Estimated by a model fitted to DFT

* Zn (0001)/LiBr (100): surrogate r2SCAN+rVV10 (remark: this method failed a lab check: work of separation) work of separation 0.32 J/m^2
* Cu (111)/Cs2GeF6 (110): surrogate r2SCAN+rVV10 (remark: this method failed a lab check: work of separation) work of separation 0.31 J/m^2
* F-43m BeS(111)A on P-3m1 TiS2(0001): surrogate r2SCAN+rVV10 work of separation 0.51 J/m^2
* Ag (111)/CoGe (110): surrogate r2SCAN+rVV10 work of separation 2.12 J/m^2
* RhTe (10-10)/Pd2Si (10-10): surrogate r2SCAN+rVV10 work of separation 1.74 J/m^2
* β-W (100)/LiCl (100): surrogate r2SCAN+rVV10 (remark: this method failed a lab check: work of separation) work of separation 0.92 J/m^2
* RhSi (110)/BAs (110): surrogate r2SCAN+rVV10 (remark: this method failed a lab check: work of separation) work of separation 2.11 J/m^2
* TaSb2 (20-1)/Tm (0001): surrogate r2SCAN+rVV10 work of separation 2.68 J/m^2
* Tl (10-11)/IrO2 (100): surrogate r2SCAN+rVV10 work of separation 1.64 J/m^2
* ScSe (100)/NbIr3 (111): surrogate r2SCAN+rVV10 work of separation 2.54 J/m^2
* PtSn (10-10)/CuGaSe2 (110): surrogate r2SCAN+rVV10 (remark: this method failed a lab check: work of separation) work of separation 1.18 J/m^2
* CoSi2 (110)/AlInN2 (100) [wurtzite (11-20)]: surrogate r2SCAN+rVV10 (remark: this method failed a lab check: work of separation) work of separation 2.29 J/m^2
* Pm-3m TmMg(100) on C2/m Sc2Si2O7(110): surrogate r2SCAN+rVV10 (remark: this method failed a lab check: work of separation) work of separation 1.59 J/m^2
* Sc3InN (111)/LaGaO3 (110): surrogate r2SCAN+rVV10 (remark: this method failed a lab check: work of separation) work of separation 2.48 J/m^2
* film of CuZn (110) on X2 oxyorthosilicate-structured Y2SiO5 (001): surrogate r2SCAN+rVV10 (remark: this method failed a lab check: a work of adhesion's change between two substrates) work of separation 0.87 J/m^2
* Cmc21 Ge2ON2(110) on P2/c GdTaO4(001): surrogate r2SCAN+rVV10 work of separation 2.06 J/m^2
* CuBSe2 (110)/BaSnF6 (01-12): surrogate r2SCAN+rVV10 work of separation 0.35 J/m^2
* Ti3Se4 (10-10)/KZnF3 (110): surrogate r2SCAN+rVV10 (remark: this method failed a lab check: work of separation) work of separation 1.07 J/m^2
* Y2BiO2 (103)/Er (0001): surrogate r2SCAN+rVV10 work of separation 2.04 J/m^2
* TiN (100)/Cu3TaS4 (100): surrogate r2SCAN+rVV10 (remark: this method failed a lab check: work of separation) work of separation 0.99 J/m^2
* Cr3C2 (100)/hexagonal NbN (10-10): surrogate r2SCAN+rVV10 work of separation 3.88 J/m^2
* GdSb (100)/Nb3S4 (10-10): surrogate r2SCAN+rVV10 work of separation 1.51 J/m^2
* I4/mmm TiAl3(001) on P63/mmc Na3Sb(0001): surrogate r2SCAN+rVV10 (remark: this method failed a lab check: work of separation) work of separation 0.67 J/m^2
* Pm-3m YZn(111) on P6/mmm TaB2(10-11): surrogate r2SCAN+rVV10 work of separation 2.9 J/m^2